Estimates, from a fitted model

Columns: ML-estimated photoemission threshold [eV]; ML-estimated elastic modulus [GPa]; ML-estimated band gap [eV]
Bi2H18C6BrN = 6.3 17.8 2.7
InSe₂ = 5.7 40.0 1.4
I₃Au = 6.1 18.5 1.0